{"formula": "Be5Al4ZnTe6Se10", "sg": "I-4m2", "xc": "ML-r2SCAN+rVV10", "hole mass [m_e]": 0.68}
{"formula": "H₈C₇N₂O₂", "sg": "P-1", "xc": "ML-r2SCAN+rVV10", "hole mass [m_e]": 6.1}
{"formula": "Cd4 F26 H2 Hg1 P2 Sn1", "sg": "I-4", "xc": "ML-DFT-r2SCAN", "hole mass [m_e]": 14.1}
{"formula": "Cs1 F12 Fe1 Mo2 V1", "sg": "P3c1", "xc": "ML-r2SCAN+U+rVV10", "hole mass [m_e]": 26.4}
{"formula": "Co1 Cu1 Gd6 O14 Sr1", "sg": "C2/c", "xc": "ML-r2SCAN+U", "hole mass [m_e]": 5.4}
{"formula": "As1 H2 K1 Zn2", "sg": "Cmcm", "xc": "ML-DFT-r2SCAN", "hole mass [m_e]": 0.70}
{"formula": "Ag3 F7 Ir1", "sg": "Cm", "xc": "ML-DFT-r2SCAN", "hole mass [m_e]": 6.0}
{"formula": "Co2 F7 Ga1", "sg": "P-1", "xc": "ML-r2SCAN+U", "hole mass [m_e]": 34}
{"formula": "S3 Th1", "sg": "P2₁/m", "xc": "ML-r2SCAN+rVV10", "hole mass [m_e]": 1.59}
{"formula": "Bi1 Br2 F7 In2", "sg": "Cc", "xc": "ML-DFT-r2SCAN", "hole mass [m_e]": 4.2}
{"formula": "Br8 Ga2 In1 Rb1", "sg": "P-3", "xc": "ML-r2SCAN+rVV10", "hole mass [m_e]": 2.98}
{"formula": "Cd1 O22 Pb1 Si7 Tl12", "sg": "I-4", "xc": "ML-DFT-r2SCAN", "hole mass [m_e]": 3.23}
{"formula": "Mn1 P2 S8", "sg": "P-1", "xc": "ML-r2SCAN+rVV10", "hole mass [m_e]": 1.94}
{"formula": "Na4 O5 Se1", "sg": "P-1", "xc": "ML-DFT-r2SCAN", "hole mass [m_e]": 19.3}
{"formula": "Ba1 C2 Cu1 O6", "sg": "P321", "xc": "ML-DFT-r2SCAN", "hole mass [m_e]": 3.8}
{"formula": "Mn₂Be₃(PS₄)₃(SH)·6H₂O", "sg": "P6₃", "xc": "ML-DFT-r2SCAN", "hole mass [m_e]": 11.5}
{"formula": "Rb3AsW2Se10", "sg": "P-1", "xc": "an ML model of a calculation of effective masses (r2SCAN on HSE06's structure, without spin-orbit coupling)", "mean hole mass [mₑ]": 3.8}
{"formula": "Au1 Ba2 Cu1 F12", "sg": "I-4m2", "xc": "ML-DFT-r2SCAN", "hole mass [m_e]": 9.5}
{"formula": "Be2In5P5Se2", "sg": "Imm2", "xc": "an ML model of a calculation of effective masses (r2SCAN on HSE06's structure, without spin-orbit coupling)", "mean hole mass [mₑ]": 0.48}
{"formula": "CsTiSe2", "sg": "C2/c", "xc": "ML-r2SCAN+rVV10", "hole mass [m_e]": 7.7}
{"formula": "La1 Li2 O6 Re1", "sg": "P6₃/m", "xc": "ML-DFT-r2SCAN", "hole mass [m_e]": 4.4}
{"formula": "TlMgF3", "sg": "Pm-3m", "xc": "ML-r2SCAN+U", "hole mass [m_e]": 1.43}
{"formula": "Ba6 Cr2 In2 Mn3 O20 U1", "sg": "C2/c", "xc": "ML-r2SCAN+U", "hole mass [m_e]": 7.7}
{"formula": "Fe4 O9 Y2", "sg": "Cc", "xc": "ML-r2SCAN+U", "hole mass [m_e]": 5.8}
{"formula": "C8Li12Cl8O5", "sg": "P-1", "xc": "ML-r2SCAN+rVV10", "hole mass [m_e]": 8.3}
{"formula": "Pd3Se4S2O15", "sg": "Cm", "xc": "ML-r2SCAN+rVV10", "hole mass [m_e]": 7.5}
{"formula": "Hg2 In4 P12 Sn3 Zn2", "sg": "Pnma", "xc": "ML-r2SCAN+rVV10", "hole mass [m_e]": 0.52}
{"formula": "K4Ba2Lu2CdSn2O12", "sg": "C2", "xc": "ML-DFT-r2SCAN", "hole mass [m_e]": 3.22}
{"formula": "Cr1 Mg2 O6 Ru1", "sg": "P2₁/c", "xc": "ML-r2SCAN+U", "hole mass [m_e]": 3.21}
{"formula": "Mg1 O5 Zr2", "sg": "C2/c", "xc": "ML-DFT-r2SCAN", "hole mass [m_e]": 3.5}
{"formula": "H2 In1 Li1 S2", "sg": "P4mm", "xc": "ML-r2SCAN+rVV10", "hole mass [m_e]": 0.95}
{"formula": "Al2W3N6", "sg": "P6322", "xc": "ML-DFT-r2SCAN", "hole mass [m_e]": 0.51}